| compound | space group | method | reflectance below the gap |
|---|---|---|---|
| GaSiTe | R3̄m, no. 166 | ML-HSE06 | 0.250 |
| Ca₂SrO₃ | Fddd, no. 70 | ML-r2SCAN | 0.091 |
| SrGa₂O₄ | Fd3̄m, no. 227 | ML-r2SCAN | 0.097 |
| Mg4BrN2Cl | P1 | ML-r2SCAN | 0.108 |